# Learned estimates of DFT results

ML-r2SCAN gives Sr3YAl5Zn3Au3 (space group #38) a plasma frequency of 3.69 eV. ML-r2SCAN gives Ti9Zn2Al (space group #123) a plasma frequency of 2.46 eV. ML-r2SCAN gives amorphous Ge–As–Te–Se (23 at.% Ge, 11 at.% As, 13 at.% Te and 53 at.% Se) (remark: a learned potential made the glass) a low-frequency dielectric constant of 10.8. ML-r2SCAN predicts that amorphous Si-Al-La-O-N (cation ratio Si:Al:La = 63:27:10, N/(N+O) = 0.14) (remark: a learned potential made the glass) has a ΔEf of -2.75 eV/atom. ML-r2SCAN gives the InRu/a-ZrO2 interface (remark: a learned potential made the glass; this method failed a lab check) an effective work function of 3.97 eV. ML-r2SCAN gives amorphous Ti–Zr–Co (78 at.% Ti, 14 at.% Zr and 8 at.% Co) (remark: a learned potential made the glass) an energy of formation of 0.07 eV/atom. ML-r2SCAN+rVV10 predicts that Pb2CdBr6 (space group #162) has a modulus of rigidity of 6.8 GPa. ML-r2SCAN gives Sc3TaCS (space group #155) an incompressibility of 107 GPa.